HfSSe (001) surface (space group #11) / ML-r2SCAN+D4 / ionisation energy 6.14 eV
amorphous Si90La10 oxynitride with 30% N / ML-DFT (r2SCAN) (remark: a learned potential made the glass) / estimated E_g (with band tails) 3.40 eV